# Surrogate-model predictions (not calculations)

| compound | symmetry | theory | result |
|---|---|---|---|
| KTeF5 | Pbcm | ML-r2SCAN meta-GGA | electronic permittivity 2.16 |
| Nb3TeBr7 | P3m1 | ML-r2SCAN and r2SCAN+rVV10 | electronic permittivity 6.67 |
| BiBeNa | P-62m | ML-r2SCAN meta-GGA | electronic permittivity by r2SCAN 12.1 |
| Pb2SO4 | P42/mbc | ML-r2SCAN meta-GGA | electronic permittivity by r2SCAN 4.29 |